Surrogate-model predictions

- C2/c BiVO4(11-1) on P63mc CdS(11-20): ML-estimated r2SCAN+rVV10 ideal work of separation (W_sep) 0.5 J m-2
- orthorhombic Y4C5(100) grown on orthorhombic PtGe(011): ML-estimated r2SCAN+rVV10 ideal work of separation (W_sep) 2.27 J m-2
- Fm-3m Tl2PtCl6(100) on P2/c MgWO4(110): ML-estimated r2SCAN+rVV10 ideal work of separation (W_sep) 0.2 J m-2
- P-3m1 TiTe2(0001) on Pnma YF3(101): ML-estimated r2SCAN+rVV10 (remark: this method failed a lab check: work of separation) ideal work of separation (W_sep) 0.23 J m-2
- Tl(0001) on NaTaO3(001) (orthorhombic perovskite structure): ML-estimated r2SCAN+rVV10 (remark: this method failed a lab check: a work of adhesion's change between two substrates) separation work 0.44 J m-2
- tetragonal HgCdTe2(100) [zincblende (110)] grown on tetragonal MgF2(110): ML-estimated r2SCAN+rVV10 ideal work of separation (W_sep) 0.52 J m-2
- R-3m NaErS2(10-11) on Fm-3m Mg2Ge(111): ML-estimated r2SCAN+rVV10 ideal work of separation (W_sep) 0.75 J m-2
- hexagonal YSi2(10-10) grown on hexagonal Ti(10-10): ML-estimated r2SCAN+rVV10 ideal work of separation (W_sep) 3.47 J m-2
- anti-ThCr2Si2-type Gd2BiO2(101) grown on cubic AlP(110): ML-estimated r2SCAN+rVV10 (remark: this method failed a lab check: work of separation) ideal work of separation (W_sep) 1.12 J m-2
- Sr(001) on BN(110) (zinc blende structure): ML-estimated r2SCAN+rVV10 (remark: this method failed its lab check) separation work 1.23 J m-2
- film of Mg(0001) on KMgF3(110) (cubic perovskite structure): ML-estimated r2SCAN+rVV10 (remark: this method failed a lab check: a work of adhesion's change between two substrates) separation work 0.53 J m-2
- cubic YIr2(100) grown on L12 ScRh3(100): ML-estimated r2SCAN+rVV10 ideal work of separation (W_sep) 4.51 J m-2
- hexagonal Be(10-10) grown on tetragonal Nb5Ge3(110): ML-estimated r2SCAN+rVV10 ideal work of separation (W_sep) 4.05 J m-2
- tetragonal MoO2(001) grown on cubic CoAl(111): ML-estimated r2SCAN+rVV10 ideal work of separation (W_sep) 2.85 J m-2
- full-Heusler Co2MnAl(100) grown on TiSi2(001) (Fddd): ML-estimated r2SCAN+rVV10 ideal work of separation (W_sep) 4.17 J m-2
- Nb(110) on Zr-ended ZrB2(0001) (aluminium diboride structure): ML-estimated r2SCAN+rVV10 (remark: this method has passed no lab check, and failed one on pairs that react) separation work 4.31 J m-2